1. CoSi2/CdTe (001) contact: ML-r2SCAN interface energy 1.56 J/m²
2. ZrIr2/ZnO (10-10) contact: ML-r2SCAN interface energy -0.48 J/m²
3. Cs3Rb3Mo2WSe12 (P-1): ML-r²SCAN+rVV10 mean electron effective mass 2.9 electron masses
4. C (0001) [P63/mmc] on a BaCu4S3 (021) [Cmcm] substrate: ML-r²SCAN+rVV10 with HSE06 band edges (remark: this method failed a lab check) electron barrier 0.32 eV
5. CsMgSb (#129): ML-r²SCAN+rVV10 shear modulus 13.2 GPa
6. CaSnF6 (01-12) [R-3]/CaMg2N2 (0001) [P-3m1] interface: ML-r²SCAN+rVV10 with HSE06 band edges valence offset (film less substrate) -6.45 eV
7. NiTh2Zn3 (#71), (010) slab: ML-r2SCAN surface energy 1.28 J/m²
8. Ba3Sr4La12CuSn4 (F-43m): ML-r2SCAN bulk modulus 27.3 GPa
9. Ti (0001) [P63/mmc]/AgInTe2 (001) [I-42d] interface, fit 3: ML-r²SCAN+rVV10 (remark: this method failed a lab check) work of separation 2.56 J/m²
10. AlAs0.8125Sb0.1875/Al0.6875Ga0.3125As on GaAs(110): ML-HSE06 + SOC (remark: this method failed a lab check) electron barrier from the first layer into the second 0.28 eV
11. BeZn4O5 (#119), O monovacancy, in the growth environment that most promotes this defect: ML-r²SCAN with HSE06 band edges (remark: further charges may be stable) formation energy with Fermi level in mid gap 0.45 eV
12. LaPdCu (#187): ML-r2SCAN formation energy -0.56 eV per atom
13. Sr2Rh5B4 (#65): ML-r2SCAN shear modulus 91 GPa
14. YNiAl3 (#62): ML-r2SCAN resistivity at 300 K 23.6 μΩ cm
15. DyH2 (110) [Fm-3m] on a RbHoSe2 (10-14) [R-3m] substrate, fit 2: ML-r²SCAN+rVV10 with HSE06 band edges (remark: this method failed a lab check; 4f levels left out) electron barrier 0.17 eV
16. a-Nb–As–Sb–Te (18 at.% Nb, 7 at.% As, 27 at.% Sb and 48 at.% Te): ML-r²SCAN with HSE06's shift (remark: a learned potential made the glass; this method failed a lab check) estimated Tauc gap 0.88 eV
17. Cr (110) deposited on NbSi2 (0001): ML-r²SCAN+rVV10 (remark: this method failed a lab check) work of separation 4.43 J/m²
18. ErLa2Fe9 (R-3m), (0001) surface: ML-r2SCAN surface energy 1.32 J/m²
19. NiSb2 on Cd2SeTe(001): ML-r²SCAN with HSE06 band edges (remark: this method failed a lab check) electron barrier 0.26 eV
20. Ca2Al2O5 (110) [Ima2]/GaGeTe (0001) [R-3m] interface: ML-r²SCAN+rVV10 with HSE06 band edges valence offset (film less substrate) -0.56 eV
21. crystalline Ru3Pd on amorphous HfO2: ML-r2SCAN (remark: a learned potential made the glass; this method failed a lab check) effective work function 4.69 eV
22. CaC2 (#139), substitutional N impurity at the C site: ML-r²SCAN with HSE06 band edges (remark: further charges may be stable) transition level above valence band (+1/0) 2.65 eV
23. interface of Ca0.5Pb0.5HfO3 with SrSn0.5Ti0.5O3, coherently strained to (001)-oriented LSAT: an ML model of a dielectric-dependent hybrid + SOC (remark: this method failed a lab check) hole barrier from the first layer into the second 1.59 eV
24. In0.6875Al0.3125As/Zn0.6875Mg0.3125Se on GaSb(001): ML-HSE06 + SOC (remark: this method failed a lab check) electron barrier from the first layer into the second 0.47 eV
25. a-AlYSiTiOx (Al:Y:Si:Ti = 42:28:26:4): ML-HSE06 (remark: a learned potential made the glass) estimated gap with tail states 4.93 eV
26. Sr5In4Cu2Ge3Au6 (#5): ML-r2SCAN plasma frequency 3.48 eV
27. interface of In0.9375Ga0.0625P with In0.25Al0.75As, coherently strained to (001)-oriented In0.625Al0.375As: ML-HSE06 + SOC (remark: this method failed a lab check) electron barrier from the first layer into the second 0.52 eV
28. Zn2SnGeAs4 (#82): ML-r2SCAN bulk modulus 66 GPa
29. Hf8Sc4Sb3AsPt4 (#140): ML-r²SCAN, quasi-harmonic to first order mean linear thermal expansion at 300 K by r2SCAN 9.2 10⁻⁶/K
30. C23H32O6 (#1): ML-r2SCAN mean lattice thermal conductivity with one isotope of each element at 300 K by the Boltzmann equation in r2SCAN 1.28 W/(m K)
31. ZrO2 with an IrTc metal gate: ML-r2SCAN (remark: a learned potential made the glass; this method failed a lab check) effective work function 4.51 eV
32. a-SiBYLaOx (Si:B:Y:La = 34:34:25:7): ML-r²SCAN+rVV10 (remark: a learned potential made the glass) formation energy -3.14 eV/atom